Rough figures, taken from calculations and perturbed at random.

For a system consisting of Sr3GaN3(0001)/hexagonal zinc sulfide (0001)A [4H polytype], the approximate r2SCAN+rVV10 with HSE06 band edges conduction band lineup (Sr3GaN3 measured from ZnS) is about -2.2 eV.
The approximate r²SCAN activation energy for diffusion for Nb-vacancy-assisted migration of Nb-site Ti in niobium is about 3.5 eV.
Estimated conduction band lineup (Si0.46875Ge0.53125 measured from Si0.15625Ge0.84375) for the Si0.15625Ge0.84375/Si0.46875Ge0.53125 heterojunction, coherently strained to (001)-oriented Si0.15625Ge0.84375 (approximate HSE06+SOC): -0.45 eV.
The table lists the approximate HSE06 binding energy of the complex (energy cost of separating the pair) for neutral pair from neutral constituents for the H_i–Ta_Sn center in rutile tin dioxide (P4_2/mnm) as about -0.45 eV.
Modelling AlGaSb2(110) covered by YGa2 (remark: this method failed its lab check) with approximate r2SCAN with HSE06 band edges, one finds that the electron barrier height is 0.8 eV.
For migration of the Li interstitial in zinc-blende boron arsenide (+1 charge state), we find the approximate r²SCAN energy barrier for three-dimensional migration to be about 1.44 eV.
The approximate r²SCAN impurity segregation energy (interface minus bulk InP) for the Te-for-As or Te-for-P substitution at the heterointerface of In0.5Ga0.5As on (001)-oriented InP (sheet concentration of 0.72×10¹⁴ atoms/cm²) is about -0.04 eV.
If you need the work of separation for a lead(001) coating on rock salt-type titanium carbide (110), approximate r2SCAN+rVV10 gives about 1.63 J/m^2.
In the case of Sn migration by the vacancy mechanism in YOF (R-3m, rhombohedral, on Y's site, paired with a vacancy of Y, charge -2), the highest saddle-point energy for solute jumps from approximate r²SCAN is about 2.21 eV.
Applied to the AlAs0.1875P0.8125/In0.875Ga0.125P heterojunction, coherently strained to (110)-oriented GaAs, approximate HSE06+SOC gives the conduction band lineup (In0.875Ga0.125P measured from AlAs0.1875P0.8125) as -0.04 eV.
Based on approximate r2SCAN with hybrid band edges, the conduction band offset (barrier for electrons) for amorphous La2O3 on monolayer MoS2 (remark: a learned potential made the glass; this method failed its lab check) is estimated at 3.84 eV.
At the approximate r2SCAN+rVV10 with HSE06 band edges level, the conduction band lineup (SrFI measured from BiBrTe) for a SrFI/BiBrTe van der Waals heterostructure is 2.89 eV.
At the approximate HSE06+SOC level, the valence band lineup (In0.6875Al0.3125P measured from In0.375Ga0.625As) for the In0.6875Al0.3125P/In0.375Ga0.625As heterojunction, coherently strained to (110)-oriented InP is -0.6 eV.
According to approximate r²SCAN, the upper-bound migration barrier for 3D percolation for migration of the W interstitial in hexagonal lanthana (+2 charge state) equals 3.06 eV.
Approximate r²SCAN | Al-vacancy-assisted migration of Al-site Ru in aluminum | activation energy for diffusion | about 2.97 eV
